Surrogate-model predictions

Calculations on scandium interstitial migration in AlN (1+ charge state) with ML-predicted r2SCAN yield a migration barrier of 1.73 eV.
Calculations on indium interstitial migration in tetragonal ZrO₂ (1+ charge state) with ML-estimated r2SCAN yield a migration barrier of 1.42 eV.
With surrogate r2SCAN, we obtain for oxygen-vacancy-assisted migration of oxygen-site iodine in monoclinic HfO₂ (1- charge state) a migration barrier of 3.55 eV.
Calculations on germanium interstitial migration in zircon-type ZrSiO₄ (neutral charge state) with surrogate r2SCAN yield a migration barrier of 0.44 eV.
With estimated r2SCAN, we obtain for germanium-vacancy-assisted migration of germanium-site iodine in Ge (1- charge state) a migration barrier of 1.36 eV.
Calculations on carbon interstitial migration in orthorhombic Si₂N₂O (2- charge state) with ML-estimated r2SCAN yield a migration barrier of 1.99 eV.
Calculations on molybdenum interstitial migration in 4H-SiC (3+ charge state) with estimated r2SCAN yield a migration barrier of 2.73 eV.
With surrogate r2SCAN, we obtain for silicon-vacancy-assisted migration of silicon-site zinc in fluorite-type CoSi₂ a migration barrier of 1.9 eV.
With ML-estimated r2SCAN, we obtain for oxygen-vacancy-assisted migration of oxygen-site carbon in β-Ga₂O₃ (2- charge state) a migration barrier of 3.84 eV.
Calculations on lanthanum interstitial migration in GaP (3+ charge state) with ML-estimated r2SCAN yield a migration barrier of 1.43 eV.
With surrogate r2SCAN, we obtain for titanium interstitial migration in InP (neutral charge state) a migration barrier of 1.2 eV.
With ML-estimated r2SCAN, we obtain for ruthenium interstitial migration in ZnO (1+ charge state) a migration barrier of 0.93 eV.
With ML-predicted HSE06, we obtain for phosphorus interstitial migration in ZnSe (neutral charge state) a migration barrier of 0.77 eV.
With surrogate r2SCAN, we obtain for vanadium migration by the interstitial mechanism in WS2 (P63/mmc) (bulk 2H, charge +3) a migration barrier of 1.28 eV.
With ML-estimated r2SCAN, we obtain for carbon-vacancy-assisted migration of carbon-site tungsten in diamond-cubic C (2+ charge state) a migration barrier of 8.79 eV.
With ML-predicted r2SCAN, we obtain for iron interstitial migration in rhombohedral LiTaO₃ (neutral charge state) a migration barrier of 0.79 eV.
With estimated HSE06, we obtain for boron interstitial migration in α-quartz GeO₂ (1+ charge state) a migration barrier of 1.55 eV.
With surrogate HSE06, we obtain for boron interstitial migration in zircon-type HfSiO₄ (1+ charge state) a migration barrier of 0.91 eV.
Calculations on C migration by the interstitial mechanism in Si3N4 (P63/m) (β-phase, charge 0) with ML-predicted HSE06 yield a migration barrier of 1.17 eV.
With ML-predicted r2SCAN, we obtain for tungsten interstitial migration in GaAs (neutral charge state) a migration barrier of 1.28 eV.
With surrogate r2SCAN, we obtain for Cu migration by the vacancy mechanism in GaN (P63mc) (wurtzite, on Ga's site, paired with a vacancy of Ga, charge -4) a migration barrier of 2.02 eV.
Calculations on vanadium interstitial migration in AlAs (1+ charge state) with ML-predicted HSE06 yield a migration barrier of 1.15 eV.
Calculations on silicon-vacancy-assisted migration of silicon-site iron in fluorite-type NiSi₂ with ML-r2SCAN yield a migration barrier of 1.74 eV.
Calculations on titanium-vacancy-assisted migration of titanium-site selenium in C54 TiSi₂ with surrogate r2SCAN yield a migration barrier of 4.24 eV.